compound & theory & remark & E [GPa] \\
\hline
amorphous P91Ti9 oxide & ML-r²SCAN+rVV10 & a learned potential made the glass & 58 \\
a-Hf₀.₇₂W₀.₂Zr₀.₀₈O₁.₃₆₄N₀.₅₅₇ & ML-r²SCAN+rVV10 & a learned potential made the glass & 140 \\
a-Nb₂₃N₁₆H₆₁ (ρ = 2.209 g/cm³) & ML-r²SCAN+rVV10 & a learned potential made the glass & 151 \\
amorphous 67ZrO₂·17ZnO·16HfO₂ & ML-r²SCAN+rVV10 & a learned potential made the glass & 136 \\